Q: What does ML-r2SCAN meta-GGA give for CaMgS2 (#63)?
A: The elastic modulus c66 is 26.4 GPa.

Task: estimate the ML-r²SCAN+rVV10 and r²SCAN result for ordered BeSe0.75S0.25 (#31).
Answer: elastic modulus c66 53.4 GPa

Task: estimate the ML-r2SCAN meta-GGA result for Hf2Fe3MnGa4 (#12).
Answer: elastic modulus c66 89.2 GPa

Q: What does ML-r2SCAN meta-GGA give for ScPdCu5 (#123)?
A: The elastic modulus c66 is 48.8 GPa.

Task: estimate the ML-r2SCAN meta-GGA result for Sr13Co2 (#2).
Answer: elastic modulus c66 9.1 GPa

Task: estimate the ML-r²SCAN+rVV10 result for K5Rb4SeI7 (#8).
Answer: elastic modulus c66 6.0 GPa

Task: estimate the ML-r2SCAN meta-GGA result for Mo3Rh5 (#38).
Answer: elastic modulus c66 130.5 GPa

Task: estimate the ML-r2SCAN meta-GGA result for La5Sn2O12 (#12).
Answer: elastic modulus c66 51.6 GPa

Task: estimate the ML-r2SCAN meta-GGA result for Ca3Rh2Au2Ge4 (#71).
Answer: elastic modulus c66 48.0 GPa

Task: estimate the ML-r2SCAN meta-GGA result for Ru2MnNiPd2Ge2 (#115).
Answer: elastic modulus c66 44.9 GPa

Task: estimate the ML-r²SCAN+U result for TiSeF (#10).
Answer: elastic modulus c66 38.8 GPa

Q: What does ML-r2SCAN meta-GGA give for Zn3InGa2Te2Se4 (#215)?
A: The elastic modulus c66 is 23.3 GPa.

Task: estimate the ML-r2SCAN meta-GGA result for Y2Pd4GaHg3 (#115).
Answer: elastic modulus c66 25.1 GPa

Q: What does ML-r2SCAN meta-GGA give for SrLaMg10 (#47)?
A: The elastic modulus c66 is 28.0 GPa.

Q: What does ML-r2SCAN meta-GGA give for Ni7GeSb2P2 (I4/mmm)?
A: The elastic modulus c66 is 83.4 GPa.

Task: estimate the ML-r2SCAN meta-GGA result for ScVSi (#129).
Answer: elastic modulus c66 131.8 GPa

Q: What does ML-r2SCAN meta-GGA give for YVSi (#129)?
A: The elastic modulus c66 is 113.3 GPa.

Q: What does ML-r2SCAN meta-GGA give for YPdScN3 (P21/m)?
A: The elastic modulus c66 is 77.5 GPa.

Task: estimate the ML-r2SCAN meta-GGA result for La2TiMg5 (#139).
Answer: elastic modulus c66 25.7 GPa

Task: estimate the ML-r2SCAN meta-GGA result for Al2LaIn (#123).
Answer: elastic modulus c66 49.3 GPa

Q: What does ML-r2SCAN meta-GGA give for LaCu2Zn2 (#99)?
A: The elastic modulus c66 is 6.6 GPa.

Q: What does ML-r2SCAN meta-GGA give for La4Y11S22 (#12)?
A: The elastic modulus c66 is 44.1 GPa.

Q: What does ML-r2SCAN meta-GGA give for V5Mo2Rh (#139)?
A: The elastic modulus c66 is 79.3 GPa.

Task: estimate the ML-r2SCAN meta-GGA result for CaNi2P2 (#139).
Answer: elastic modulus c66 57.8 GPa

Q: What does ML-r²SCAN+rVV10 give for Tl23H27BrO4 (#1)?
A: The elastic modulus c66 is 8.0 GPa.

Q: What does ML-r2SCAN meta-GGA give for Y2Sr3Sc (Cm)?
A: The elastic modulus c66 is 13.2 GPa.

Task: estimate the ML-r²SCAN+U result for BeCaV2S6 (Pmc21).
Answer: elastic modulus c66 30.9 GPa

Q: What does ML-r2SCAN meta-GGA give for Sr2Mn2Ni7Sb10 (#10)?
A: The elastic modulus c66 is 38.3 GPa.

Task: estimate the ML-r2SCAN meta-GGA result for Rb5CaZn6 (#65).
Answer: elastic modulus c66 5.8 GPa

Task: estimate the ML-r2SCAN meta-GGA result for CdRu7Pb9O32 (#136).
Answer: elastic modulus c66 77.6 GPa

Task: estimate the ML-r2SCAN meta-GGA result for Sr5GaPt6 (#65).
Answer: elastic modulus c66 22.0 GPa

Task: estimate the ML-r2SCAN meta-GGA result for Ni4LiCuO6 (#63).
Answer: elastic modulus c66 81.8 GPa